Rough figures, taken from calculations and perturbed at random.

Approximate r2SCAN (VASP, relaxed, force limit: 0.01, spin orbit: False) | Sn for Si in plane 4 (site 1, with 4 Si as neighbours) at a contact of amorphous Zr0.50Si0.50 on Si, sample 2 | ΔΦ_Bn | about -0.03 eV
The E_bind (positive = bound) for neutral pair from neutral constituents that approximate hybrid DFT (HSE06) assigns to the F_i–F_i pair in bixbyite indium oxide (remark: F_i–F_i(0) can rearrange into a lower defect; F_i–F_i can rearrange into a lower defect; F_i can rearrange into a lower defect) is about 0.1 eV.
The predicted E_bind (positive = bound) for neutral pair from neutral constituents for the Mg_Zn–Li_i pair in wurtzite zinc oxide (P6_3mc), using approximate hybrid DFT (HSE06), is about 0.1 eV.
Note on the N_Te–V_Zn pair in ZnTe (zinc telluride) (F-43m) (remark: N_Te–v_Zn(+1) can rearrange into a lower defect; the host may rearrange around N_Te–v_Zn(+1); N_Te–v_Zn can rearrange into a lower defect): (+/0) defect level above the top of the valence band with approximate hybrid DFT (HSE06) is 0.43 eV.
For a system consisting of the Sr_Hf–W_Hf pair in monoclinic hafnium oxide (remark: the host may rearrange around Sr_Hf(0)), the approximate hybrid DFT (HSE06) E_bind (positive = bound) for neutral pair from neutral constituents is about 5.1 eV.
For diffusion of the Ti_Sc-V_Sc complex in bixbyite scandium oxide (Ia-3, doubly negative), the highest transition-state energy among solute hops expected from approximate hybrid DFT (HSE06) is about 3.0 eV.
Approximate DFT (r2SCAN) predicts the formation energy ΔE_f per vacancy for diffusion of the W_Ni-V_Ni complex in fcc nickel (Fm-3m) to be about 1.82 eV.
With approximate DFT (r2SCAN), the upper bound for the barrier height of long-range 3-D migration for Ge_i migration in corundum alumina (R-3c, net charge 0) is about 2.29 eV.
The value we adopt for the approximate hybrid DFT (HSE06) E_seg (from bulk Si) of interstitial chlorine at the interface of germanium grown on (111)-oriented silicon (1.95×10¹⁴ cm⁻²) (remark: another sort of site lies lower) is about -0.28 eV.
Approximate hybrid DFT (HSE06) | the O_P–S_P pair in cubic gallium phosphide (remark: the host may rearrange around O_P–S_P(0)) | E_bind (positive = bound) for O_P[-] + S_P[+] → (O_P–S_P)[0] | about 0.66 eV
With the approximate r2SCAN (VASP, relaxed) functional, the ΔΦ_Bn for P_Si in the film at the a-Ti0.50Si0.50/Si interface (sample 7, site 1, neighbors: 3 Ti, 2 Si) works out to 0.1 eV.
Within the approximate DFT (r2SCAN) approximation, the formation energy ΔE_f per vacancy for diffusion of the Pd_W-V_W complex in bcc tungsten (Im-3m) takes the value about 4.18 eV.
